Surrogate-model predictions

ML-estimated HSE06 run on monoclinic HfO2, C substituting for O paired with Be occupying one Hf site at nearest-neighbour distance (remark: shallow levels aren't counted) finished: 0/-4 charge-state transition energy above the VBM = 4 eV
ML-HSE06 run on C [Fd-3m], interstitial Li next to interstitial N (remark: shallow levels aren't counted) finished: +1/0 level relative to the VBM = 1.46 eV